Machine-learning estimates, not calculations

Calculations on P63/mcm Nb5N6(0001) on Pm-3m ThRh3(111) with estimated r2SCAN+rVV10 yield a work of separation of 2.73 J/m2.